Surrogate-model predictions for known or invented materials (not simulated directly).

compound  space group  system  functional  remark  result
Fm-3m Au(100) on P63mc GaN(0001)A, fit 3  -  -  ML-r²SCAN+rVV10  this method failed a lab check  work of separation 2.07 J/m²
Ta-Nb-Bi compound TaNbBi2  P4mm  -  ML-DFT-r2SCAN  -  phonon-limited resistivity at 300 K 23.9 μΩ cm
NaAgO  I4/mmm  -  ML-DFT-r2SCAN  -  shear modulus 20.4 GPa
Ba3(VO)2(PO4)4(010) slab  P-1  -  ML-DFT-r2SCAN  -  surface energy 0.43 J/m2
amorphous GeAsSe (atomic ratio Ge:As:Se = 37:12:51)  -  -  ML-r²SCAN+D3  a learned potential made the glass  formation energy -0.11 eV/atom
V (110) contact to monolayer Sb2Te3  -  -  ML-r²SCAN+rVV10  -  unrelaxed work of separation 3.90 J/m²
titanium tantalum iridium oxide (Ti3TaIr2O)  Fd-3m  -  ML-DFT-r2SCAN  -  shear modulus 102 GPa
Td-WTe2 contact to monolayer phosphorene  -  -  ML-r²SCAN+rVV10  -  unrelaxed work of separation 0.30 J/m²
monolayer Bi2Te3 on PtTe  -  -  ML-r²SCAN+rVV10  -  unrelaxed work of separation 0.31 J/m²
rubidium thallium gold oxide (RbTlAu2O4)  P3m1  -  ML-HSEsol  -  predicted band gap 1.86 eV
KNbO3–BaGeO3 heterointerface on Ba0.5Pb0.5TiO3(001)  -  -  an ML model of a dielectric-dependent hybrid + spin-orbit coupling  this method failed a lab check  hole barrier from the first layer into the second -0.17 eV
Ba7MnCu7Ge14Au7  P3m1  -  ML-DFT-r2SCAN  -  bulk modulus 69 GPa
Mo-Al compound Mo3Al  Pm-3n  (110) surface plane  ML-DFT-r2SCAN  -  work function 4.40 eV
CuC7H2O6·3H2O  P1  -  ML-DFT-r2SCAN  -  electronic permittivity 2.92
monoclinic MgWO4 (010) with a tetragonal MgF2 (101) overlayer  -  -  ML-r²SCAN+rVV10 with HSE06 band edges  -  valence offset (film less substrate) -2.01 eV
AgRhTe4  Cmcm  -  ML-r²SCAN+rVV10  -  bulk modulus 59 GPa
terbium gallium telluride (TbGaTe3)  Cmc2_1  -  ML-r²SCAN+rVV10  -  mean lattice thermal conductivity with one isotope of each element at 300 K by the Boltzmann equation in r2SCAN 2.52 W/(m K)
Ga3Te4I  C2  -  ML-r²SCAN+rVV10  -  hole mass 0.71 m_e
P63/mmc Pt2Si3(0001) on P21/m Bi2In4S9(001)  -  -  ML-r²SCAN+rVV10 with HSE06 band edges  this method failed a lab check  electron barrier 0.47 eV
Ag2Li3Ga5O10  Pmmn  -  ML-r²SCAN+U+rVV10  -  predicted band gap 2.01 eV
Sr-Zn-In compound Sr4Zn2In  R-3m  -  ML-DFT-r2SCAN  -  predicted band gap 0.00 eV
Sc-Rh-Ga compound ScRhGa3  Pm-3m  (110) surface plane  an ML model of the study of adsorption in HSE06 (starting from r²SCAN's structures)  -  adsorption energy of H by HSE06 -0.45 eV
SmAgTeS  Pbca  -  ML-DFT-r2SCAN  4f levels left out  predicted band gap 1.21 eV
Li2CdSiO4  Pm  -  ML-PBE0  -  electronic permittivity 2.84